Estimated by a model fitted to DFT

Compound & Space group & System & Functional & Result \\
\hline
hafnon, HfSiO4 & - & first-neighbour pair formed by a single Nb atom replacing Hf and a single Ni interstitial & ML-estimated HSE06 & energy gain upon Nb_Hf(+1) + Ni_i(0) → Nb_Hf–Ni_i(+1) 0.61 eV \\
monoclinic ZrO2 & P21/c & Ga on O's site next to Nb on Zr's site & estimated HSE06 & charge-conserving binding energy for Ga_O(-2) + Nb_Zr(-1) → Ga_O–Nb_Zr(-3) 0.32 eV \\
bixbyite Y2O3 & - & Li interstitial beside a Zr atom occupying an Y site & ML-HSE06 & pair binding energy (Zr_Y(0) + Li_i(+1) → Zr_Y–Li_i(+1)) 0.21 eV \\
bulk 2H-WS2 & - & In_W substitutional defect paired with one Zn atom in place of a host W atom at nearest-neighbour distance & ML-predicted HSE06 & binding energy for E_F pinned at the valence band's top 0.41 eV \\
cubic BN & - & C_N-Sc_B pair & ML-HSE06 & energy lowering upon pairing, C_N(-1) + Sc_B(0) → C_N–Sc_B(-1) -0.61 eV \\
rhombohedral LaAlO3 & - & N on O's site next to W on Al's site & ML-estimated HSE06 & pair binding energy at total charge 0 0.6 eV \\
α-Al2O3 & - & Te_O substitutional defect paired with Br occupying one O site at nearest-neighbour distance & surrogate HSE06 & energy lowering upon pairing, Br_O(-1) + Te_O(0) → Br_O–Te_O(-1) 0.94 eV \\
zinc-blende SiGe & - & complex of Pd substituting for Ge and interstitial F, an ordered alloy & ML-predicted HSE06 & pair binding energy at total charge 0 0.84 eV \\
monoclinic HfO2 & P21/c & S substituting for O adjacent to the B_Hf substitutional defect & ML-estimated HSE06 & binding energy of the complex formed via B_Hf(-1) + S_O(+2) → B_Hf–S_O(+1) 3.08 eV \\
zinc-blende GaAs & - & Sn_Ga-Sr_Ga complex & ML-HSE06 & binding energy of the pair in charge state 0 0.27 eV \\
α-quartz SiO2 & - & Al substituting for Si immediately neighbouring the Si vacancy & estimated HSE06 & binding energy in the neutral charge state 1.82 eV \\
β-Si3N4 & - & complex of substitutional Hf on the Si sublattice and substitutional Nb on the Si sublattice & ML-estimated HSE06 & defect-pair binding energy for Hf_Si(0) + Nb_Si(0) → Hf_Si–Nb_Si(0) 0.4 eV \\
wurtzite BeO & P63mc & nearest-neighbour pair of Ba occupying one Be site and substitutional C on the O site & surrogate HSE06 & binding energy in the neutral charge state 2.11 eV \\
monoclinic Ga2O3 & - & oxygen vacancy paired with interstitial lithium & ML-estimated HSE06 & binding energy (positive if they attract) (between neutral defects) 0.17 eV \\
germanium & - & single Li interstitial directly beside interstitial Li & ML-predicted HSE06 & binding energy in the neutral charge state 0 eV \\
c-BAs & - & F on As's site next to interstitial Cl & ML-estimated HSE06 & Fermi-level-dependent binding energy at the conduction band's bottom 2.02 eV \\
wurtzite GaN & P63mc & P on the N site beside a P atom occupying a Ga site & ML-predicted HSE06 & binding energy (positive if they attract) (P_Ga(+2) + P_N(0) → P_Ga–P_N(+2)) 0.46 eV \\
quartz-type GeO2 & - & nearest-neighbor pair of Ti in place of one Ge atom and Si replacing a Ge atom & estimated HSE06 & charge-neutral pair binding energy 0.01 eV \\
diamond cubic Si & Fd-3m & complex of Ag substituting for Si and Sb replacing a Si atom & ML-estimated HSE06 & binding energy (positive if they attract) (between neutral defects) 1.12 eV \\
zinc-blende AlAs & - & nearest-neighbour configuration of the Ge-on-Al substitution and the Ni interstitial & surrogate HSE06 & binding energy, neutral complex from neutral partners 0.08 eV \\
bulk 2H-WSe2 & - & Li_i defect paired with substitutional O on the Se site at nearest-neighbour distance & ML-HSE06 & charge-conserving binding energy for O_Se(0) + Li_i(+1) → O_Se–Li_i(+1) 0.01 eV \\
3C-SiC & - & nearest-neighbor pair of W at a Si site and a Pd atom occupying a Si site & estimated HSE06 & energy released by the reaction Pd_Si(-1) + W_Si(0) → Pd_Si–W_Si(-1) 1.08 eV \\
wurtzite AlN & - & B occupying one Al site next to one I atom in place of a host N atom & surrogate HSE06 & charge-neutral pair binding energy 1.67 eV \\
InGaZnO4 & P2/m & Ca on Zn's site next to Li on Ga's site, an ordered alloy & ML-HSE06 & neutral binding energy 0.33 eV \\
cubic Sc2O3 & Ia-3 & B at a site normally held by Sc as a nearest neighbour of Cl on the O sublattice & surrogate HSE06 & fixed-charge binding energy for B_Sc(+2) + Cl_O(+1) → B_Sc–Cl_O(+3) 1.62 eV \\
zinc-blende InP & - & beryllium substituting for indium paired with substitutional germanium on the indium sublattice & ML-HSE06 & complex binding energy, Be_In(-1) + Ge_In(+1) → Be_In–Ge_In(0) 0.23 eV \\
rutile SnO2 & P42/mnm & Fe_i interstitial paired with a H_i interstitial & estimated HSE06 & fixed-charge binding energy (q = +4) -1.04 eV \\
cubic diamond (C) & - & vacant carbon site next to a N_i interstitial & surrogate HSE06 & binding energy (positive if they attract) (Fermi level at the valence band's top) 5.62 eV \\
Hf0.5Zr0.5O2 in hafnia's polar orthorhombic form, with Hf and Zr in alternate (001) planes & - & nearest-neighbor pair of an O_i interstitial and substitutional Y on the Zr sublattice & estimated HSE06 & pair binding energy for a Fermi level at the conduction band's bottom 0.11 eV \\
hexagonal La2O3 & - & Ti replacing a La atom beside Ge in place of one La atom & ML-estimated HSE06 & E_B (neutral) 1.53 eV \\
zincite (ZnO) & - & C on O's site next to Zr on Zn's site & ML-HSE06 & binding energy with pair and constituents neutral 1.98 eV \\
rutile TiO2 & - & Se_O-Li_i complex & ML-HSE06 & energy released by the reaction Se_O(0) + Li_i(+1) → Se_O–Li_i(+1) 0.05 eV \\